# Approximate values from a learned model for possibly hypothetical materials

Ti2GaSiRu2 in #62 by ML-r2SCAN meta-GGA → bulk modulus B0 191 GPa